Machine-learning estimates for possibly hypothetical materials (not calculations):

Formula  Theory  Remark  Formation energy [eV/atom]
non-crystalline Hf$_{0.62}$Al$_{0.27}$Ti$_{0.11}$O$_{1.865}$  ML-r2SCAN+rVV10  a learned potential made the glass  -3.57
amorphous Si65B20Mg15 oxynitride with 32% N  ML-r2SCAN+rVV10  a learned potential made the glass  -2.22
amorphous B30Si25Al25Ta20 oxide  ML-r2SCAN+rVV10  a learned potential made the glass  -2.88
non-crystalline Al$_{0.54}$Hf$_{0.39}$Y$_{0.07}$O$_{1.695}$  ML-r2SCAN+rVV10  a learned potential made the glass  -3.49
non-crystalline Al$_{19}$P$_{81}$  ML-r2SCAN  a learned potential made the glass  -0.27
non-crystalline As$_{5}$Ge$_{5}$Sb$_{33}$Te$_{57}$  ML-r2SCAN+rVV10  a learned potential made the glass  0.03
non-crystalline Al$_{0.54}$Si$_{0.4}$Na$_{0.06}$O$_{1.64}$  ML-r2SCAN+rVV10  a learned potential made the glass  -3.06
amorphous Al20Ga12Te68  ML-r2SCAN+rVV10  a learned potential made the glass  -0.25
a-B$_{18}$Co$_{66}$Zr$_{16}$  ML-r2SCAN  a learned potential made the glass  -0.10
non-crystalline C$_{22}$Co$_{2}$H$_{9}$Zr$_{67}$ (mass density 2.004 g cm⁻³)  ML-r2SCAN+rVV10  a learned potential made the glass  -0.28
amorphous Ge35Fe26Si25Ta14 oxide  ML-r2SCAN+rVV10  a learned potential made the glass  -2.35
a-Co (mass density 3.254 g cm⁻³)  ML-r2SCAN+rVV10  a learned potential made the glass  0.34
non-crystalline Y$_{0.55}$Zr$_{0.45}$O$_{1.725}$  ML-r2SCAN+rVV10  a learned potential made the glass  -3.77
amorphous Si43La40Al17 oxynitride with 50% N  ML-r2SCAN+rVV10  a learned potential made the glass  -2.38
non-crystalline Hf$_{0.51}$Al$_{0.49}$O$_{x}$N$_{y}$ (N/(N+O) = 0.44)  ML-r2SCAN+rVV10  a learned potential made the glass  -2.58
non-crystalline Fe$_{42}$Si$_{58}$ (mass density 2.342 g cm⁻³)  ML-r2SCAN+rVV10  a learned potential made the glass  0.12
non-crystalline Pb$_{33}$S$_{27}$Se$_{15}$Te$_{25}$  ML-r2SCAN+rVV10  a learned potential made the glass  -0.25
non-crystalline As$_{6}$Ge$_{7}$Sb$_{5}$Se$_{82}$  ML-r2SCAN+rVV10  a learned potential made the glass  -0.02
a-Ca$_{14}$Co$_{76}$Y$_{10}$  ML-r2SCAN  a learned potential made the glass  0.08
non-crystalline Mg$_{0.7}$Ba$_{0.2}$B$_{0.1}$O$_{1.05}$  ML-r2SCAN+rVV10  a learned potential made the glass  -2.87
non-crystalline Si$_{0.77}$Ba$_{0.14}$Mg$_{0.09}$O$_{x}$N$_{y}$ (N/(N+O) = 0.55)  ML-r2SCAN+rVV10  a learned potential made the glass  -1.95
a-Al$_{17}$Ta$_{77}$Zr$_{6}$  ML-r2SCAN  a learned potential made the glass  0.05
non-crystalline Se$_{65}$Sn$_{22}$Te$_{13}$  ML-r2SCAN+rVV10  a learned potential made the glass  -0.16
non-crystalline Ti$_{0.58}$Te$_{0.21}$Ba$_{0.21}$O$_{1.79}$  ML-r2SCAN+rVV10  a learned potential made the glass  -2.87